formula  functional  remark  W_sep [J/m²]
tetragonal AlInP2(100) [zincblende (110)] on top of fcc Au(110)  ML-r2SCAN+rVV10  this method failed a lab check  1.83
monoclinic ScAl3N4(010) [wurtzite (11-20)] on top of bcc Mo(100)  ML-r2SCAN+rVV10  this method failed a lab check  3.06